Properties predicted by machine learning:

According to ML-hybrid DFT (HSE06), Cu2BaF8 [I-4] has an estimated band gap of 3.85 eV.

At the ML-HSEsol level, CaGe3Se4 [R3m] shows an electronic permittivity of 15.7.